Surrogate-model predictions for known or invented materials:

a-ZrO2 with a crystalline LuVC2 overlayer was studied in ML-DFT-r2SCAN (remark: a learned potential made the glass; this method failed a lab check), where its effective work function equals 3.9 eV. Within ML-DFT-r2SCAN, a stack with Ra oxide between amorphous SiO2 and amorphous HfO2 (remark: a learned potential made the glass; this method failed a lab check; the HfO2 is largely crystalline) is found to have a threshold shift of -1.12 V. Within ML-DFT-r2SCAN, In on top of GaSb (001) is found to have an interface energy of 0.2 J/m². GeTi3O8 (P2) was studied in ML-DFT-HSE06, where its formation energy equals -2.8 eV per atom. A (010)-oriented surface of yttrium cadmium sulfide Y7CdS5 (Cmcm) was studied in ML-r2SCAN+rVV10, where its surface energy equals 1.2 J/m². Within ML-r2SCAN+rVV10, P63/mmc Hf2S(0001) on Cmmm Nb5B6(010) (remark: this method failed a lab check) is found to have a work of separation of 4.5 J/m². Within an ML model of a dielectric-dependent hybrid + spin-orbit coupling, SrHfO3/K0.5Ag0.5NbO3 on SrTiO3(001) (remark: this method failed a lab check) is found to have a hole barrier from the first layer into the second of -0.8 eV. Within ML-DFT-r2SCAN, AgSr2GeSi2 (Pmm2) is found to have a resistivity at 300 K of 49 μΩ cm.